Estimated by a model fitted to DFT

interface between Ca(001) and VN(110); estimated r²SCAN+rVV10 (remark: this method has passed no lab check, and failed one on pairs that react); interfacial cleavage energy 2.62 J/m^2
cubic Rb2TeCl6(100) with a rutile IrO2(110) overlayer; estimated r²SCAN+rVV10 (remark: this method failed a lab check: work of separation); work of separation (WoS) 0.59 J/m^2
cubic AgCl(100) with a rhombohedral NaLuS2(0001) overlayer; estimated r²SCAN+rVV10; work of separation (WoS) 0.74 J/m^2
trigonal Rb2PtC2(10-10) with a hcp Er(10-10) overlayer; estimated r²SCAN+rVV10 (remark: this method failed a lab check: work of separation); work of separation (WoS) 0.74 J/m^2
Pm-3m TiIr3(110) on I4/mmm MoSi2(001); estimated r²SCAN+rVV10; work of separation (WoS) 5.29 J/m^2
tetragonal Ta2B(001) with a cubic YSe(100) overlayer; estimated r²SCAN+rVV10; work of separation (WoS) 2.08 J/m^2
cubic NiAl(110) with a tetragonal Zr3Te(101) overlayer; estimated r²SCAN+rVV10; work of separation (WoS) 2.4 J/m^2
α-Al(100) with an orthorhombic CoB(110) overlayer; estimated r²SCAN+rVV10; work of separation (WoS) 3.61 J/m^2
interface between Cu(111) and C-terminated Ti3AlC(111); estimated r²SCAN+rVV10 (remark: this method has passed no lab check, and failed one on pairs that react); interfacial cleavage energy 3.35 J/m^2
cubic Lu2Ti2O7(100) with an α-Al(100) overlayer; estimated r²SCAN+rVV10 (remark: this method failed a lab check: work of separation); work of separation (WoS) 1.33 J/m^2
cubic CsAu(100) with an orthorhombic AlO2H(100) overlayer; estimated r²SCAN+rVV10; work of separation (WoS) 0.35 J/m^2
α-W(110) with a fcc Co(100) overlayer; estimated r²SCAN+rVV10; work of separation (WoS) 5.12 J/m^2
D022 NbGa3(001) with a tetragonal CrO2(100) overlayer; estimated r²SCAN+rVV10; work of separation (WoS) 2.03 J/m^2
P4/nmm BiOF(001) on P-3m1 ZrS2(0001); estimated r²SCAN+rVV10; work of separation (WoS) 0.29 J/m^2
α-Al(111) with a hexagonal SrPd5(0001) overlayer; estimated r²SCAN+rVV10; work of separation (WoS) 4.39 J/m^2
P-6m2 MoC(11-20) on Imma BaAg2(011); estimated r²SCAN+rVV10; work of separation (WoS) 1.67 J/m^2
tetragonal BiOI(001) with a tetragonal Mo2B(001) overlayer; estimated r²SCAN+rVV10 (remark: this method failed a lab check: work of separation); work of separation (WoS) 1.08 J/m^2
orthorhombic Pd3B(010) with a cubic Fe(100) overlayer; estimated r²SCAN+rVV10; work of separation (WoS) 3.28 J/m^2
orthorhombic GeS(100) with a chalcopyrite CuInTe2(110) overlayer; estimated r²SCAN+rVV10; work of separation (WoS) 0.26 J/m^2
P21/m HfTe3(001) on I4/m Ti5Se4(100); estimated r²SCAN+rVV10; work of separation (WoS) 0.42 J/m^2
trigonal La2O2S(0001) with a cubic LaMg2(111) overlayer; estimated r²SCAN+rVV10 (remark: this method failed a lab check: work of separation); work of separation (WoS) 0.92 J/m^2
tetragonal PrOCl(001) with a hexagonal MoN(10-10) overlayer; estimated r²SCAN+rVV10 (remark: this method failed a lab check: work of separation); work of separation (WoS) 0.61 J/m^2
Fe(110) on NbSi2(0001) (C40 structure); estimated r²SCAN+rVV10 (remark: this method has passed no lab check, and failed one on pairs that react); interfacial cleavage energy 4.5 J/m^2
cubic ZnFe2O4(100) with an antiperovskite Ti3InN(100) overlayer; estimated r²SCAN+rVV10 (remark: this method failed a lab check: work of separation); work of separation (WoS) 4.12 J/m^2
α-Al(100) with a rhombohedral Y2C(0001) overlayer; estimated r²SCAN+rVV10; work of separation (WoS) 2.46 J/m^2
Pm-3m ScPt3(100) on Pnma NiGe(001); estimated r²SCAN+rVV10; work of separation (WoS) 3.33 J/m^2
hexagonal Ti(0001) with an orthorhombic IrSi(011) overlayer; estimated r²SCAN+rVV10; work of separation (WoS) 4.69 J/m^2
P6/mmm NbB2(10-11) on Pnma SnSe(100); estimated r²SCAN+rVV10 (remark: this method failed a lab check: work of separation); work of separation (WoS) 0.89 J/m^2
P63/mmc NiSb(10-10) on P6/mmm HfB2(10-11); estimated r²SCAN+rVV10; work of separation (WoS) 1.61 J/m^2
Pm-3m TbZn(100) on Pnma Ni2Si(101); estimated r²SCAN+rVV10; work of separation (WoS) 3.71 J/m^2
interface between Zr(0001) and Mo-terminated SrMoO3(001); estimated r²SCAN+rVV10 (remark: this method has passed no lab check, and failed one on pairs that react); interfacial cleavage energy 3.74 J/m^2
Im-3m Na(110) on I4/mcm Mo2B(101); estimated r²SCAN+rVV10; work of separation (WoS) 1.44 J/m^2